Estimates for ideal, clean interfaces

With ML-predicted r2SCAN+rVV10, we obtain for hafnium ditelluride (0001) covered by nickel nitride (0001) a work of separation (WoS) of 1.4 J m⁻². Calculations on R-3m NaYS2(10-11) on C2/c ZrMo2O8(11-1) with ML-predicted r2SCAN+rVV10 yield a work of separation (WoS) of 0.8 J m⁻². With ML-predicted r2SCAN+rVV10, we obtain for tantalum hemicarbide (0001) covered by nickel disilicide (110) a work of separation (WoS) of 4.3 J m⁻². With ML-predicted r2SCAN+rVV10, we obtain for Pnnm InS(100) on Pnma CsPbBr3(010) a work of separation (WoS) of 0.2 J m⁻². Calculations on tantalum(110) covered by MgAg(100) with ML-predicted r2SCAN+rVV10 yield a work of separation (WoS) of 2.8 J m⁻². With ML-predicted r2SCAN+rVV10, we obtain for silver(001) on rock salt-structured tantalum nitride (001) (remark: this method has passed no lab check, and failed one on pairs that react) an interfacial cleavage energy of 1.7 J m⁻². Calculations on tin dioxide (101) covered by copper dialuminide (110) with ML-predicted r2SCAN+rVV10 (remark: this method failed a lab check: work of separation) yield a work of separation (WoS) of 3.6 J m⁻². With ML-predicted r2SCAN+rVV10, we obtain for selenium dioxide (100) covered by YCu5(0001) (remark: this method failed a lab check: work of separation) a work of separation (WoS) of 2.7 J m⁻². Calculations on Pm-3m MgAg(110) on Fm-3m Th(111) with ML-predicted r2SCAN+rVV10 yield a work of separation (WoS) of 2 J m⁻². With ML-predicted r2SCAN+rVV10, we obtain for bismuth iridate (111) covered by antimony(0001) a work of separation (WoS) of 0.9 J m⁻². With ML-predicted r2SCAN+rVV10, we obtain for palladium sulfide (101) covered by zinc-blende boron nitride (110) a work of separation (WoS) of 1 J m⁻². Calculations on Fm-3m HfB12(110) on Immm Li2PdO2(001) with ML-predicted r2SCAN+rVV10 (remark: this method failed a lab check: work of separation) yield a work of separation (WoS) of 1.9 J m⁻².